Surrogate-model predictions

Formula	Symmetry	Case	Method	Remark	Result
wurtzite GaN	P63mc	complex of Mn replacing a Ga atom and a Se atom occupying a N site	estimated HSE06	shallow levels aren't counted	position of the +2/+1 level above the VBM 0.33 eV
4H-SiC	P63mc	Mo occupying one C site adjacent to As substituting for Si	ML-estimated HSE06	-	binding energy of the pair in charge state +2 0 eV
hexagonal La2O3	-	Nb_La substitutional defect in the first coordination shell of Ge occupying one La site	surrogate HSE06	shallow levels aren't counted	E(-3/-5) − E_VBM 5.24 eV
rhombohedral LaAlO3	-	complex of B on the Al site and Na substituting for Al	ML-HSE06	-	binding energy for all-neutral constituents 0.91 eV
zinc-blende InP	F-43m	As_In-Mn_i pair	surrogate HSE06	shallow levels aren't counted	E_C − ε(+2/+1) 0.97 eV
α-quartz SiO2	-	V_O-Li_i pair	surrogate HSE06	-	complex binding energy for total charge 0 1.42 eV
monoclinic Ga2O3	-	Ti in place of one Ga atom paired with W substituting for Ga	surrogate HSE06	shallow levels aren't counted	depth of the +2/+1 level below the CBM 1.01 eV
rhombohedral YOF	-	Ti in interstitial configuration in charge state +2	ML-r2SCAN	-	kinetic barrier to long-range diffusion 1.8 eV
β-Si3N4	-	V_N-Cr_i pair	ML-estimated HSE06	-	energy lowering upon pairing, v_N(-1) + Cr_i(0) → v_N–Cr_i(-1) 3.47 eV
bulk hexagonal BN	-	As on B's site next to Si on B's site	estimated HSE06	shallow levels aren't counted	transition level above valence band (+2/+1) 1.47 eV
zinc-blende ZnSe	-	F atom at an interstitial site beside C replacing a Se atom	estimated HSE06	-	binding energy with the Fermi level at the conduction band's bottom -0.73 eV
hafnon (HfSiO4)	-	Al on Si's site next to a vacancy of Si	ML-HSE06	shallow levels aren't counted	E(-2/-5) − E_VBM 3.4 eV
zinc-blende SiGe	-	Nb_Ge-Sn_Ge complex, an ordered alloy	ML-HSE06	-	binding energy (attraction positive) for Nb_Ge(+1) + Sn_Ge(0) → Nb_Ge–Sn_Ge(+1) 0.07 eV
α-Al2O3	-	Li_Al-K_i complex	ML-HSE06	shallow levels aren't counted	thermodynamic +1/0 level above the valence band 0.99 eV
monoclinic HfO2	P21/c	substitutional C on the O site next to Mo on the Hf sublattice	estimated HSE06	shallow levels aren't counted	energy of the +8/+6 transition above the valence band top 1.31 eV
diamond cubic Si	Fd-3m	single Pd atom replacing Si adjacent to substitutional P on the Si site	ML-HSE06	-	energy gain upon P_Si(+1) + Pd_Si(0) → P_Si–Pd_Si(+1) 0.54 eV